# Machine-learning estimates for real and hypothetical materials

With ML-r²SCAN, we obtain for CeZrIn (Amm2) a lowest plasma frequency of 1.64 eV.
With ML-r²SCAN, we obtain for ScY₂NbCo₈ (R3m) a lowest plasma frequency of 2.38 eV.
Calculations on MoCrNiIr (Pmmm) with ML-r²SCAN yield a lowest plasma frequency of 4.95 eV.
With ML-r²SCAN, we obtain for Hf6CrSi2 (P-62m) a lowest plasma frequency of 1.67 eV.